Machine-learning estimates, not calculations

α-NdB3O6 (10-1) grown on cubic SrTiO3 (110) was studied in ML-predicted r²SCAN+rVV10, where its work of separation equals 1.02 J/m². Within ML-predicted r²SCAN+rVV10, ζ-Fe2N-type W2C (111) grown on trigonal BeF2 (10-10) (remark: this method failed a lab check: work of separation) is found to have a work of separation of 1.07 J/m². Fm-3m NaI(100) on Fm-3m ZrO2(111) was studied in ML-predicted r²SCAN+rVV10, where its work of separation equals 0.27 J/m². tetragonal FePt (101) grown on hexagonal Nb2AlC (0001) was studied in ML-predicted r²SCAN+rVV10, where its work of separation equals 4.98 J/m². MAX-phase V2GaC (0001) grown on orthorhombic perovskite BaTiO3 (100) was studied in ML-predicted r²SCAN+rVV10 (remark: this method failed a lab check: work of separation), where its work of separation equals 3.09 J/m². a Ce (001) coating on SnO2 (110) was studied in ML-predicted r²SCAN+rVV10 (remark: this method failed a lab check: a work of adhesion's change between two substrates), where its work of separation equals 3.27 J/m². Within ML-predicted r²SCAN+rVV10, B2 LiTl (100) grown on TiO2 (112) [I4_1/amd] (remark: this method failed a lab check: work of separation) is found to have a work of separation of 1.43 J/m². NiAs-type RhTe (10-10) grown on orthorhombic ZrPtGe (001) was studied in ML-predicted r²SCAN+rVV10, where its work of separation equals 1.5 J/m². Within ML-predicted r²SCAN+rVV10, rock-salt NbN (100) grown on NaCl-type ThP (100) is found to have a work of separation of 1.32 J/m². P3121 IrGe4(0001) on 6H SiC(0001)A was studied in ML-predicted r²SCAN+rVV10 (remark: this method failed a lab check: work of separation), where its work of separation equals 4.32 J/m². cubic V3Ge (110) grown on cubic CdTe (110) was studied in ML-predicted r²SCAN+rVV10 (remark: this method failed a lab check: work of separation), where its work of separation equals 2.35 J/m². tetragonal Nb5Se4 (100) grown on rhombohedral Sr2NBr (0001) was studied in ML-predicted r²SCAN+rVV10 (remark: this method failed a lab check: work of separation), where its work of separation equals 0.63 J/m². cubic SrCl2 (110) grown on skutterudite IrAs3 (110) was studied in ML-predicted r²SCAN+rVV10, where its work of separation equals 0.62 J/m². hexagonal NbB2 (10-11) grown on tetragonal Ti2N (110) was studied in ML-predicted r²SCAN+rVV10, where its work of separation equals 4.13 J/m². Within ML-predicted r²SCAN+rVV10, Al(111) on TaN-ended Ta2N(11−21) (ε-Fe2N structure) (remark: this method has passed no lab check, and failed one on pairs that react) is found to have a work of separation of 3.05 J/m². P63/mmc Hf(10-11) on P63/mmc Sc2O2S(0001) was studied in ML-predicted r²SCAN+rVV10 (remark: this method failed a lab check: work of separation), where its work of separation equals 2.08 J/m².